Estimated by a model fitted to DFT

According to ML-predicted r2SCAN meta-GGA, Sc hopping between interstitial positions in zinc-blende InP (q=+3) has a migration barrier of 1.65 eV. According to ML-HSE06 hybrid DFT, the (C_O + Fe_Ge) complex in rutile GeO2 in P4_2/mnm (remark: shallow levels aren't counted) has a transition level below conduction band (0/-1) of 1.07 eV. According to estimated r2SCAN meta-GGA, Sb hopping between interstitial positions in wurtzite BeO (q=-1) has a migration barrier of 1.29 eV. According to estimated HSE06 hybrid DFT, the (Mg_Al + P_Al) complex in corundum (Al2O3) (remark: shallow levels aren't counted) has a transition level above valence band (+2/+1) of 0.02 eV. According to estimated HSE06 hybrid DFT, the (Ga_In + V_In) complex in ZnGaInO4 in P2/m (ordered alloy) (remark: shallow levels aren't counted) has a transition level below conduction band (0/-2) of 1.6 eV. According to estimated r2SCAN meta-GGA, Au migration by the vacancy mechanism in TiC in Fm-3m (rock-salt, on Ti's site, paired with a vacancy of Ti) has a migration barrier of 5.08 eV. At the surrogate HSE06 hybrid DFT level, the (Y_B + Zr_B) complex in h-BN shows a binding energy (positive if they attract) (Fermi level at the conduction band's bottom) of 0.93 eV. At the ML-HSE06 hybrid DFT level, the (Ge_Zn + Be_i) complex in zinc-blende ZnS in F-43m (remark: shallow levels aren't counted) shows a transition level above valence band (+4/+2) of 0.52 eV.